According to ML-r2SCAN+rVV10, ZrMnF6 in P2/c, no. 13 has a highest phonon frequency ω_max of 650 cm⁻¹. According to ML-r2SCAN+U, double perovskite Sr2GdNbO6 has a highest phonon frequency ω_max of 771 cm⁻¹. At the ML-DFT (r2SCAN) level, BeS2O7 in P-1 shows a highest phonon frequency ω_max of 1387 cm⁻¹. According to ML-DFT (r2SCAN), Rb2AgGaF6 in Fm-3m, no. 225 has a highest phonon frequency ω_max of 554 cm⁻¹.